# Surrogate-model predictions for known or invented materials (not calculations)

With ML-HSE06 hybrid DFT, we obtain for Ge on Ga's site in Ga3AlP4 [I-42m] (remark: further charges may be stable) a donor level (0/+) above E_v of 2.17 eV.